Calculated results with some random noise added

Calculations on C on O's site next to F on O's site in α-Al2O3 [R-3c] with approximate HSE (remark: C_O–F_O(+4) may not be converged) yield a transition level (+4/+3) above Ev of 2.2 eV.